Values estimated by a neural network:

According to ML-r2SCAN, Ta2VPd8 (space group C2/m) has a shear modulus of 74 GPa. According to ML-r2SCAN, Zr5Cr8Fe4P9 (space group C2/m) has a shear modulus of 100 GPa.